Neural-network predictions for materials that may not exist.

Crystal, Functional, Remark, Result
BaSe (100) deposited on trigonal Pr2O3 (0001), ML-r2SCAN+rVV10 with HSE06 band edges, 4f levels left out, valence band offset of BaSe with respect to Pr2O3 1.40 eV
P63/mmc WSe2(0001) on I-42d CuInS2(103), ML-r2SCAN+rVV10 with HSE06 band edges, -, valence band offset of WSe2 with respect to CuInS2 0.48 eV